A fitted model's guesses for possibly hypothetical materials (not simulated directly).

Compound; Space group; Case; Functional; Remark; Result
Pb(111) on B-terminated Mo2B(001); -; -; ML-r²SCAN+rVV10; this method failed a lab check; ideal work of separation 1.6 J/m²
β-Al0.25In0.25Ga1.5O3/β-Al0.5In0.5GaO3 on a (−201) β-Al1.25In0.25Ga0.5O3 substrate; -; -; an ML model of a dielectric-dependent hybrid+SOC; this method failed a lab check; conduction band offset (β-Al0.5In0.5GaO3 relative to β-Al0.25In0.25Ga1.5O3) 0.0 eV
CdZn2Mg3Se6; R3m; substitutional Ni impurity at the Zn site; ML-r²SCAN+rVV10 with HSE06 band edges; further charges may be stable; acceptor level (0/1-) above Ev 2.2 eV
P2TeSe2; C2/m; -; ML-HSE; -; predicted energy band gap 0.9 eV